Values estimated by a neural network for known or invented materials (not first-principles results).

Calculations on Pd6Ti2ScMg4 (No. 123) with ML-DFT-r2SCAN yield an ω_p of 4.32 eV. Calculations on TaWOx glass (Ta:W = 57:43) with ML-r2SCAN+rVV10 (remark: a learned potential made the glass) yield a mass density (ρ) of 6.37 g/cm³. With ML-r2SCAN+rVV10, we obtain for BaLaAuTeSe2 (Cmcm) an electron effective mass of 0.92 m₀. With ML-r2SCAN+rVV10, we obtain for ML Sb2Te3 supported on IrTe2 an energy per unit area to separate the interface into unrelaxed slabs of 0.34 J m⁻². Calculations on amorphous Sn41Si35Zr17Ga7 oxide with ML-r2SCAN+rVV10 (remark: a learned potential made the glass) yield a formation energy per atom of -2.45 eV per atom. With ML-DFT-r2SCAN, we obtain for Zn3RhPt2 (Cmmm) a shear modulus of 77 GPa. Calculations on Hg5Mg3Te4Se4 (01-1) (No. 2) with ML-r2SCAN+rVV10 yield a VBM depth below vacuum of 5.64 eV. With ML-r2SCAN and r2SCAN+rVV10, we obtain for Ca6Bi2Pb2Se2S9 (Imm2) a static ε_r of 45.7. With ML-r2SCAN with HSE06 band edges, we obtain for In on 4H-SiC(0001) (remark: this method failed a lab check) a barrier height Φ_Bn of 1.26 eV. With an ML model of a dielectric-dependent hybrid + SOC, we obtain for YScO3/Ba0.5Ca0.5Zr0.25Hf0.75O3 grown on LaScO3(001) (remark: this method failed a lab check) a conduction band offset E_c(second layer) − E_c(first layer) of -1.07 eV. Calculations on the point defect Mg_Ga in AGGS (No. 82) with ML-DD-RSH-CAM (remark: further charges may be stable) yield an ε(0/1-) − E_v of 0.71 eV. Calculations on Zn3HfN5 (No. 160) with ML-DFT-r2SCAN yield a heat of formation of -0.31 eV per atom. With ML-r2SCAN+rVV10 with HSE06 band edges, we obtain for Pm-3m SmRh(110) on Fm-3m GeTe(100) (remark: this method failed a lab check; 4f levels left out) a barrier height Φ_Bn of 0.36 eV. Calculations on amorphous Hf2P2O9 on InGaAs2 with ML-r2SCAN with hybrid band edges (remark: a learned potential made the glass; this method failed a lab check) yield a conduction band offset E_c(insulator) − E_c(semiconductor) of 4.04 eV. With ML-DFT-HSE06, we obtain for Sc2MnBaS5 (101) (No. 11) (from the bulk band edges) a VBM depth below vacuum of 5.67 eV. Calculations on Ni5ScAs (No. 123) with ML-DFT-r2SCAN yield an incompressibility of 164 GPa.